Machine-learning estimates, not calculations

Sc2O3 (Ia-3), Sb migration by the interstitial mechanism, bixbyite, charge -1; surrogate r²SCAN; migration barrier 1.22 eV
cadmium(II) telluride, migration of the N interstitial, neutral; ML-predicted r²SCAN; migration barrier 0.78 eV
wurtzite beryllia (No. 186), migration of the Zr interstitial, +2 charge state; surrogate r²SCAN; migration barrier 1.5 eV
rhombohedral yttrium oxide fluoride (No. 166), migration of the Ti interstitial, +4 charge state; estimated r²SCAN; migration barrier 2.27 eV
SiC (F-43m), Mo migration by the vacancy mechanism, 3C, on Si's site, paired with a vacancy of Si, charge +3; surrogate r²SCAN; migration barrier 5.6 eV
garnet Y₃Al₅O₁₂ (No. 230), migration of the Cr interstitial, +2 charge state; estimated r²SCAN; migration barrier 0.97 eV
polar orthorhombic hafnium dioxide (No. 29), migration of the As interstitial, +3 charge state; ML-estimated HSE; migration barrier 2.17 eV
zinc-blende boron monoarsenide (No. 216), migration of the vanadium interstitial, +1 charge state; ML-r²SCAN; migration barrier 2.27 eV